ML estimates for materials that may not exist.

Compound; Symmetry; System; Method; Remark; Result
a-Si0.48Al0.39Ba0.13O0.82N0.57; -; -; ML-r2SCAN with HSE06's shift; "a learned potential made the glass; this method failed a lab check"; predicted Tauc-plot optical bandgap 4.87 eV
La6CoBr10; No. 2; -; ML-r2SCAN+rVV10; -; conduction-band effective mass 11.0 m₀
SrLaGe6P; No. 216; -; ML-r²SCAN; -; predicted band-gap energy 0.00 eV
Ca2MgBr6; C2/m; -; ML-r2SCAN+rVV10; -; heat of formation -2.09 eV per atom
a-Si0.83Al0.17O1.393N0.348; -; -; an ML model of a learned potential; -; density ρ 2.49 g/cc
Ba6AsPN2; No. 221; -; ML-r2SCAN+rVV10; -; conduction-band effective mass 0.34 m₀
largely disordered Y3Mo on amorphous HfO2; -; -; ML-r²SCAN; "a learned potential made the glass; this method failed a lab check"; eWF 3.34 eV
Ti2Al; I4/mmm; -; ML-GGA-PBEsol; -; room-temperature resistivity 42.0 μΩ·cm
junction between GaSb and In0.125Al0.125Ga0.75Sb, (001) orientation, at the in-plane lattice constant of InAs; -; -; ML-HSE06 with spin–orbit coupling; this method failed a lab check; VBO (first layer − the second layer) 0.00 eV
amorphous ZrO2/crystalline TaWC2 interface, with 7 interfacial O atoms per nm²; -; -; ML-r²SCAN; a learned potential made the glass; work per unit area to separate the interface without relaxation 2.68 J/m^2
Ca6MgIn3Sn2; No. 164; (01-12) face; ML-BEEF-vdW, on RPBE's structures; -; H adsorption energy (BEEF-vdW) -0.47 eV
Y6Ni6HgC2; No. 47; -; ML-r²SCAN; -; predicted band-gap energy 0.00 eV
BaF2 (111) on an InSe (0001) (P-6m2) substrate; -; -; ML-r2SCAN+rVV10 with HSE06 band edges; -; VBO (film − the substrate) -3.36 eV
RbSnTe2; I-42m; neutral Te vacancy, Te-rich; ML-r²SCAN; -; formation energy E_f 0.93 eV
Pd2Pt4GaGe3; No. 115; -; ML-r²SCAN; -; B0 177 GPa
Mg2Sc7Cu4SbPd; No. 12; -; ML-r²SCAN; -; plasma frequency 2.37 eV
P63/mmc NiAs(10-10) on R-3m CuAlO2(01-12); -; -; ML-r2SCAN+rVV10 with HSE06 band edges; this method failed a lab check; electron injection barrier 2.20 eV
Y4Po3S; No. 65; (001) face; ML-RPBE; -; RPBE ΔE_ads(*N) -0.47 eV
ZnScGaTiO6; No. 8; -; ML-r2SCAN+U; -; heat of formation -2.83 eV per atom
BiB2C; Cmcm; (101) surface; ML-r²SCAN; -; work function φ 4.18 eV
NbNiPt2; I4/mmm; (103) surface; ML-r2SCAN+rVV10; -; γ_surf 2.83 J/m^2
CsSiTe2; No. 137; -; ML-r²SCAN; -; G 5.6 GPa
CaMoO4; No. 88; Sb substitutional on O, under the most favorable growth conditions for the defect; ML-r2SCAN with HSE06 band edges; further charges may be stable; midgap formation energy 3.32 eV
Tb2Cd2SiOs2O13; P3; -; ML-HSE; -; static relative permittivity 18.5
Pd2B (110) on a LiBr (100) substrate; -; -; ML-r2SCAN+rVV10 with HSE06 band edges; this method failed a lab check; electron injection barrier 3.09 eV
Tl (10-10) with a LiBr (100) overlayer; -; -; ML-r2SCAN+rVV10; this method failed a lab check; work of interfacial separation 0.33 J/m^2
interface between amorphous HfxGe1−xO2 (x = 0.6) and 1L-WS2; -; -; ML-r2SCAN with hybrid band edges; "a learned potential made the glass; this method failed a lab check"; CBO (insulator − the semiconductor) 1.25 eV
ZnGa2GeN4; No. 36; -; ML-r2SCANh; -; heat of formation -0.47 eV per atom
Ti6Pd14Au3S20; No. 71; -; ML-r²SCAN; without LO-TO splitting; ω_max(Γ) 424 cm⁻¹
Ag3InHfO5; No. 12; -; ML-r²SCAN; -; heat of formation -1.63 eV per atom
junction between InxGa1−xAs (x = 0.5) and In0.125Al0.3125Ga0.5625As0.875Sb0.125, (001) orientation, at the in-plane lattice constant of In0.375Al0.625As; -; -; ML-HSE06 with spin–orbit coupling; this method failed a lab check; CBO (second layer − the first layer) 0.47 eV
Pt3Zn/N-terminated diamond (001) Schottky junction; -; -; ML-r2SCAN with HSE06 band edges; this method failed a lab check; electron injection barrier 3.27 eV